# Values estimated by a neural network for real and hypothetical materials (not calculations)

## glassy Nb2O5-doped SiO2 (22.7 mol% Nb2O5)
ML-r2SCAN+rVV10 results
remark: a learned potential made the glass
E: 58 GPa

## glassy Ge54S36Te10
ML-r2SCAN+rVV10 results
remark: a learned potential made the glass
E: 37.8 GPa

## glassy Ta2O5-ZnO-TiO2 (26.6 mol% Ta2O5 and 20.3 mol% TiO2, balance ZnO)
ML-r2SCAN+rVV10 results
remark: a learned potential made the glass
E: 96 GPa

## glassy Si0.92Zr0.08O1.26N0.49
ML-r2SCAN+rVV10 results
remark: a learned potential made the glass
E: 111 GPa

## glassy H0.56Si0.44 (1.778 g/cm3)
ML-r2SCAN+rVV10 results
remark: a learned potential made the glass
E: 44.2 GPa

## glassy Se64Nb19S17
ML-r2SCAN+rVV10 results
remark: a learned potential made the glass
E: 19.8 GPa

## glassy Zn0.81Ca0.11Pb0.08O0.4N0.4
ML-r2SCAN+rVV10 results
remark: a learned potential made the glass
E: 81 GPa

## a-Fe76B14Ta10
ML-r2SCAN results
remark: a learned potential made the glass; the modulus is about 15% above a fully relaxed glass's
E: 162 GPa

## glassy SnO2-WO3-ZnO (37 mol% WO3 and 24 mol% ZnO, balance SnO2)
ML-r2SCAN+rVV10 results
remark: a learned potential made the glass
E: 74 GPa

## glassy In2O3-HfO2-ZnO-SnO2 (28.2 mol% ZnO, 22.7 mol% In2O3 and 9.8 mol% SnO2, balance HfO2)
ML-r2SCAN+rVV10 results
remark: a learned potential made the glass
E: 117 GPa

## amorphous Ge51Sb10Se9Te30
ML-r2SCAN+rVV10 results
remark: a learned potential made the glass
E: 35.6 GPa

## a-Co37Y36Fe17P10
ML-r2SCAN results
remark: a learned potential made the glass; the modulus is about 15% above a fully relaxed glass's
E: 76 GPa

## glassy ZnO-doped HfO2 (23 mol% ZnO)
ML-r2SCAN+rVV10 results
remark: a learned potential made the glass
E: 139 GPa

## glassy ZnO-SiO2-WO3-SnO2 (21 mol% SiO2, 16 mol% WO3 and 8 mol% SnO2, balance ZnO)
ML-r2SCAN+rVV10 results
remark: a learned potential made the glass
E: 75 GPa

## amorphous Sc39S38Sn23
ML-r2SCAN+rVV10 results
remark: a learned potential made the glass
E: 59 GPa

## amorphous Fe68B23Co4Zr5
ML-r2SCAN results
remark: a learned potential made the glass; the modulus is about 15% above a fully relaxed glass's
E: 175 GPa